Estimates, from a fitted model

# ML-estimated enthalpy of formation [eV per atom]; ML-estimated volume per atom [Å³]
Sc3AlRb3F15 -3.89 15.10
SbS -0.27 25.5
EuTb2 -0.05 38.8
ScTmO3 (Pnma, No. 62) -3.94 12.05
Al2Hf3 -0.40 19.58
La2CsH7 -0.54 16.82
SnPd1.125Ir0.125Sb -0.45 21.4
NaTlTe2 -0.52 32.1
Ir2Li -0.11 15.02
NbTi2 -0.03 17.62
Cs2PdBr4 -1.44 41.8
NaYbCl4 -2.42 26.2
GaCs3KGe3Br13 -1.29 35.5
NbAl1.65Cu0.35 -0.44 15.58
Bi3Ca2 -0.73 31.7
PTFE (CF2) (Fm-3m, No. 225) -1.35 13.53